single-layer PtTe2 on a Ti(0001) electrode by ML-r2SCAN+rVV10 with HSE06 band edges (remark: this method failed a lab check) -> electron barrier 1.06 eV
single-layer WSi2N4 on a PdBi2 electrode by ML-r2SCAN+rVV10 with HSE06 band edges (remark: this method failed a lab check) -> electron barrier 0.69 eV
single-layer WSi2N4 on a Re(10-10) electrode by ML-r2SCAN+rVV10 with HSE06 band edges (remark: this method failed a lab check) -> electron barrier 0.76 eV
single-layer PbI2 on a TaC(100) electrode by ML-r2SCAN+rVV10 with HSE06 band edges (remark: this method failed a lab check) -> electron barrier -0.49 eV